formula  space group  theory  result
LaAg5Ga7  Imm2, no. 44  ML-r2SCAN meta-GGA  minimum plasma frequency 4.3 eV
Ru2CoAs3  P63/mmc, no. 194  ML-r2SCAN meta-GGA  modulus of the electron spin polarization P(E_F) 1 %
Cu5Ge2S7  C2, no. 5  ML-r2SCAN meta-GGA  minimum plasma frequency 1.7 eV
Sc2Ni3Co  P63/mmc, no. 194  ML-r2SCAN meta-GGA  R at λ = 450 nm 58 %